ML-r2SCAN predicts that Sr2Cr2Sc6Ru2Zr4N (P4/mmm) has an estimated bandgap of 0.00 eV.
ML-r2SCAN predicts that Fe5Zn7Al9Zr5Mg (P3) has an estimated bandgap of 0.00 eV.
ML-r2SCAN+rVV10 gives CuSc4Y3Ca3O15 (Pnma) an estimated bandgap of 1.11 eV.
ML-r2SCAN+rVV10 predicts that Y6GeTe3Se2 (C2/m) has an estimated bandgap of 0.00 eV.
ML-r2SCAN+rVV10 predicts that SrKP (Pnma) has an estimated bandgap of 1.86 eV.
ML-r2SCAN gives La5Nd3O12 (Ia-3d) (remark: 4f levels left out) an estimated bandgap of 3.61 eV.
ML-r2SCAN predicts that WZn3N4 (I-42m) has an estimated bandgap of 2.54 eV.
ML-r2SCAN+rVV10 predicts that LuPt (Pnnm) has an estimated bandgap of 0.00 eV.
ML-r2SCAN gives NaCaMgInSe4 (Imma) an estimated bandgap of 0.86 eV.
ML-r2SCAN predicts that Ti3B (Pnma) has an estimated bandgap of 0.00 eV.
ML-r2SCAN+rVV10 predicts that Bi2Ag2O3 (Pm) has an estimated bandgap of 0.00 eV.
ML-r2SCAN gives MgTi3Sn2C2 (P3m1) an estimated bandgap of 0.00 eV.